Output of a DFT surrogate for materials that may not exist.

Task: estimate the ML-r2SCAN with HSE06 band edges result for the Sc2Sb–O-terminated diamond(001) interface (remark: this method failed a lab check).
Answer: Schottky barrier to the conduction band 3.10 eV

Q: What does ML-r2SCAN with HSE06 band edges give for the Nb3Te–c-BN(001) interface (remark: this method failed a lab check)?
A: The Schottky barrier to the conduction band is 3.42 eV.

Task: estimate the ML-r2SCAN with HSE06 band edges result for the YRh2–Si(001) interface (remark: this method failed a lab check).
Answer: Schottky barrier to the conduction band 0.46 eV

Task: estimate the ML-r2SCAN with HSE06 band edges result for the Mg2Au–AlN(0001) interface (remark: this method failed a lab check).
Answer: Schottky barrier to the conduction band 2.52 eV

Task: estimate the ML-r2SCAN with HSE06 band edges result for the CaMg2–c-BN(110) interface (remark: this method failed a lab check).
Answer: Schottky barrier to the conduction band 2.18 eV

Q: What does ML-r2SCAN with HSE06 band edges give for the MoB–H-terminated diamond(111) interface (remark: this method failed a lab check)?
A: The Schottky barrier to the conduction band is 4.77 eV.

Q: What does ML-r2SCAN with HSE06 band edges give for the CoSn2–InAlAs2(001) interface (remark: this method failed a lab check)?
A: The Schottky barrier to the conduction band is 0.60 eV.

Q: What does ML-r2SCAN with HSE06 band edges give for the LaPt5–CdZnTe2(001) interface (remark: this method failed a lab check)?
A: The Schottky barrier to the conduction band is 0.67 eV.

Task: estimate the ML-r2SCAN with HSE06 band edges result for the TiPt8–In2AsP(001) interface (remark: this method failed a lab check).
Answer: Schottky barrier to the conduction band 0.05 eV

Q: What does ML-r2SCAN with HSE06 band edges give for the ScPd3–SiGe(110) interface (remark: this method failed a lab check)?
A: The Schottky barrier to the conduction band is 0.68 eV.

Q: What does ML-r2SCAN with HSE06 band edges give for the HfNi2Ga–InAlP2(110) interface (remark: this method failed a lab check)?
A: The Schottky barrier to the conduction band is 0.98 eV.

Q: What does ML-r2SCAN with HSE06 band edges give for the Au3In–ZnO(000-1) interface (remark: this method failed a lab check)?
A: The Schottky barrier to the conduction band is 0.41 eV.

Q: What does ML-r2SCAN with HSE06 band edges give for the BePd–N-terminated diamond(111) interface (remark: this method failed a lab check)?
A: The Schottky barrier to the conduction band is 0.70 eV.

Task: estimate the ML-r2SCAN with HSE06 band edges result for Os on β-Ga2O3(010) (remark: this method failed a lab check).
Answer: Schottky barrier to the conduction band 0.93 eV

Task: estimate the ML-r2SCAN with HSE06 band edges result for the PtSn4–AlGaSb2(110) interface (remark: this method failed a lab check).
Answer: Schottky barrier to the conduction band 0.52 eV

Task: estimate the ML-r2SCAN with HSE06 band edges result for the MgRh–O-terminated diamond(001) interface (remark: this method failed a lab check).
Answer: Schottky barrier to the conduction band 4.01 eV

Task: estimate the ML-r2SCAN with HSE06 band edges result for the LaPb3–Si(001) interface, with segregated N (remark: this method failed a lab check).
Answer: Schottky barrier to the conduction band 0.27 eV

Task: estimate the ML-r2SCAN with HSE06 band edges result for NiB on GaN(10-10) (remark: this method failed a lab check).
Answer: Schottky barrier to the conduction band 0.87 eV

Task: estimate the ML-r2SCAN with HSE06 band edges result for the Cu2Sb–Ge(110) interface (remark: this method failed a lab check).
Answer: Schottky barrier to the conduction band 0.59 eV

Task: estimate the ML-r2SCAN with HSE06 band edges result for NbGa3 on Ga2AsSb(110) (remark: this method failed a lab check).
Answer: Schottky barrier to the conduction band 0.15 eV

Task: estimate the ML-r2SCAN with HSE06 band edges result for the Ca3Au–InGaAs2(110) interface (remark: this method failed a lab check).
Answer: Schottky barrier to the conduction band -0.22 eV

Q: What does ML-r2SCAN with HSE06 band edges give for the RhSb–H-terminated diamond(001) interface (remark: this method failed a lab check)?
A: The Schottky barrier to the conduction band is 4.91 eV.

Task: estimate the ML-r2SCAN with HSE06 band edges result for the YRh5–SiGe(001) interface (remark: this method failed a lab check).
Answer: Schottky barrier to the conduction band 0.69 eV

Q: What does ML-r2SCAN with HSE06 band edges give for the NbO–CdZnTe2(001) interface (remark: this method failed a lab check)?
A: The Schottky barrier to the conduction band is 0.83 eV.

Task: estimate the ML-r2SCAN with HSE06 band edges result for the LaZn5–3C-SiC(110) interface (remark: this method failed a lab check).
Answer: Schottky barrier to the conduction band 0.68 eV

Q: What does ML-r2SCAN with HSE06 band edges give for NbGe2 on Ge(110) (remark: this method failed a lab check)?
A: The Schottky barrier to the conduction band is 0.58 eV.

Q: What does ML-r2SCAN with HSE06 band edges give for the Sc3RuC4–Ga2AsSb(110) interface (remark: this method failed a lab check)?
A: The Schottky barrier to the conduction band is 0.01 eV.

Task: estimate the ML-r2SCAN with HSE06 band edges result for Co2B on diamond(111) (remark: this method failed a lab check).
Answer: Schottky barrier to the conduction band 4.29 eV

Q: What does ML-r2SCAN with HSE06 band edges give for the Au3Cu–3C-SiC(110) interface (remark: this method failed a lab check)?
A: The Schottky barrier to the conduction band is 0.49 eV.

Q: What does ML-r2SCAN with HSE06 band edges give for the PtBi–GaAs(001) interface (remark: this method failed a lab check)?
A: The Schottky barrier to the conduction band is 0.76 eV.

Q: What does ML-r2SCAN with HSE06 band edges give for the ErBi–GaN(0001) interface (remark: this method failed a lab check; 4f levels left out)?
A: The Schottky barrier to the conduction band is 0.70 eV.

Task: estimate the ML-r2SCAN with HSE06 band edges result for the IrSn2–AlSb(001) interface (remark: this method failed a lab check).
Answer: Schottky barrier to the conduction band 0.96 eV